Surrogate-model predictions

ferroelectric orthorhombic hafnium oxide, Ta-Lu pair (Ta_Hf–Lu_Hf)
functional: estimated HSE06
pair binding energy for neutral defects (positive means attraction): 4.35 eV